{"formula": "LiSnGe₂Te₄", "sg": "Pm-3m, #221", "xc": "ML-r2SCAN+rVV10", "heat of formation [eV atom⁻¹]": -0.26}
{"formula": "Ir(110)/Rb₂PtC₂(10-10)", "xc": "ML-r2SCAN+rVV10 with HSE06 band edges", "remark": "this method failed a lab check", "φBn [eV]": 0.66}
{"formula": "(031) Ti₅NbIr₆ surface", "sg": "Immm, #71", "xc": "ML-LDA", "work function Φ [eV]": 4.41}
{"formula": "Hg solute in Cu at 400 K", "xc": "ML-r2SCAN", "Gibbs energy of GB segregation [eV]": -0.55}
{"formula": "stack of two HgCdAsCl monolayers", "xc": "ML-r2SCAN+rVV10", "remark": "this method failed a lab check", "work of separation W_sep [J/m2]": 0.368}
{"formula": "amorphous Ga88La12 oxide", "xc": "ML-HSE06", "remark": "a learned potential made the glass", "predicted electronic gap counting tail states [eV]": 4.33}
{"formula": "Li(110) on a ScPO₄(100) (zircon type) substrate", "xc": "ML-r2SCAN+rVV10 with HSE06 band edges", "φBn [eV]": 1.10}
{"formula": "melt-quenched amorphous Y₀.₅₃Bi₀.₂₉Ti₀.₁₈O₁.₅₉", "xc": "ML-r2SCAN+rVV10", "remark": "a learned potential made the glass", "per-atom formation energy [eV atom⁻¹]": -3.08}
{"formula": "TaV₂/AlN(000-1) interface", "xc": "ML-r2SCAN", "interfacial energy [J/m2]": 2.22}
{"formula": "Im-3m Li(110) on Fd-3m LiZn(110)", "xc": "ML-r2SCAN+rVV10", "remark": "this method failed a lab check", "W_sep [J/m2]": 1.43}
{"formula": "CuCrTiO4", "sg": "C2/m", "xc": "ML-r2SCAN+U", "electron effective mass m* [m₀]": 2.55}
{"formula": "SbGaO₃", "sg": "P2₁/c, #14", "case": "at 300 K", "xc": "ML-r2SCAN+rVV10", "kL (no isotope scattering) [W/mK]": 4.3}
{"formula": "Na(110) on an AlF₃(11−20) (rhombohedral trifluoride type) substrate", "xc": "ML-r2SCAN+rVV10", "remark": "this method failed a lab check", "W_sep [J/m2]": 0.48}
{"formula": "BAs", "sg": "F-43m", "case": "interstitial As", "xc": "ML-r2SCAN with HSE06 band edges", "remark": "further charges may be stable", "(+1/0) level relative to the valence band maximum [eV]": 0.47}
{"formula": "AgGa₂AsSe₂", "sg": "I-4m2, #119", "case": "point defect Gd_Ag, in the growth that favours it most", "xc": "ML-r2SCAN+rVV10 with HSE06 band edges", "remark": "further charges may be stable", "defect formation energy with EF halfway between the VBM and CBM [eV]": 1.56}
{"formula": "melt-quenched amorphous Si₀.₇₅Ta₀.₂₅O₂.₁₂₅", "xc": "ML-r2SCAN with HSE06's shift", "remark": "a learned potential made the glass; this method failed a lab check", "predicted band gap energy by the Tauc method [eV]": 5.44}